Ag(110) (Fm-3m) on Sm2O2Te(103) (I4/mmm) by ML-r²SCAN+rVV10 with HSE06 band edges (remark: this method failed a lab check; 4f levels left out) -> Φ_Bn 0.77 eV
CsAs2Se3 (space group Pnma), N on Se's site by ML-DD-RSH-CAM (remark: further charges may be stable) -> ε(0/1-) − E_v 0.86 eV
Cu(110)/1L-HfSe2 junction by ML-r²SCAN+rVV10 -> work of separation without relaxation 1.00 J/m^2
a-IGTO (Sn:Ga:In = 76:16:8) by ML-r²SCAN+rVV10 (remark: a learned potential made the glass) -> Young's modulus 129 GPa
interface between ScPd2Ga and O-terminated diamond(110) by ML-r²SCAN with HSE06 band edges (remark: this method failed a lab check) -> Φ_Bn 3.84 eV
Cu3Zr/amorphous ZrO2 interface, interfacial oxygen 7 nm⁻² by ML-r2SCAN (remark: a learned potential made the glass) -> ideal work of separation with unrelaxed surfaces 3.70 J/m^2
Be4Mg3Sn3Bi2O16 (space group Cm) by ML-HSE06, on the structure from r²SCAN+U -> ε_inf 3.90
Ba2Ir4Sb3Bi (space group P-4m2) by ML-r2SCAN -> predicted bandgap 0.00 eV
KBiTe2 (space group R-3m) by ML-r²SCAN+rVV10 (remark: without LO-TO splitting) -> highest Γ-point phonon frequency 141 cm⁻¹
cubic Pt3Al, (221) slab by ML-r²SCAN+rVV10 -> surface energy σ 2.28 J/m^2
Ga(010) in contact with Pt-terminated PtCoO2(0001) by ML-r²SCAN+rVV10 (remark: this method failed a lab check) -> interfacial work of separation 4.77 J/m^2
ordered Ca3Zn0.75Hg2.25Sb4 (space group I-43d), (110) slab by ML-r²SCAN+rVV10 -> surface energy σ 0.64 J/m^2
a-Si0.692C0.256N0.051:H (22 at.% H, mass density 1.908 g cm⁻³) by ML-r²SCAN+rVV10 (remark: a learned potential made the glass) -> Young's modulus 77 GPa
a-Hf-Ta-Si-O (cation ratio Hf:Ta:Si = 69:23:8) by ML-r²SCAN+rVV10 (remark: a learned potential made the glass) -> Young's modulus 128 GPa
amorphous Mg0.6Zr0.4O1.4/4H-SiC insulator-semiconductor interface by ML-r²SCAN with hybrid band edges (remark: a learned potential made the glass; this method failed a lab check) -> conduction band offset (CBO, the insulator relative to the semiconductor) 0.46 eV
GaSb(110) (F-43m) on a Bi2MoO6(100) (Pca21) substrate by ML-r²SCAN+rVV10 (remark: this method failed a lab check) -> interfacial work of separation 0.64 J/m^2
Zr16Cr3C4N3 (space group P2/m) by ML-r2SCAN -> resistivity ρ at 300 K 132 μΩ·cm
hafnium carbonate (Hf(CO3)2) (space group P63/mmc), N at the C position (N_C), defect formation energy minimized over growth conditions by ML-r²SCAN with HSE06 band edges (remark: further charges may be stable) -> formation energy with the Fermi level at midgap 3.43 eV
Zr4AlSnN2 (space group P-6m2) by ML-r2SCAN -> incompressibility 150 GPa
V6Rh12Zn5Ge (space group Cmmm), (130) slab by ML-r2SCAN -> surface energy σ 2.18 J/m^2
ordered Hf0.5Zr2.5Ru2 (space group P4/mmm), (100) slab by ML-r2SCAN -> vacuum work function 3.42 eV
ordered In2Sn0.5Ge0.5Te4 (space group Fmm2), Te antisite on the In site (Te_In), defect formation energy minimized over growth conditions by ML-r²SCAN+rVV10 with HSE06 band edges (remark: further charges may be stable) -> formation energy with the Fermi level at midgap 1.05 eV
Mo(111)/1L-phosphorene junction by ML-r²SCAN+rVV10 with HSE06 band edges (remark: this method failed a lab check) -> Φ_Bn 0.85 eV
Cu(110) (Fm-3m) on a La2O3(0001) (P-3m1) substrate by ML-r²SCAN+rVV10 (remark: this method failed a lab check) -> interfacial work of separation 1.20 J/m^2